Estimates for ideal, clean interfaces

orthorhombic AuSn₄(010) deposited on orthorhombic V₃B₄(110) / ML-predicted r2SCAN+rVV10 / W_sep 2 J m⁻²
tetragonal Hf₂Si(211) deposited on cubic ZrRh₃(100) / ML-predicted r2SCAN+rVV10 / W_sep 5.1 J m⁻²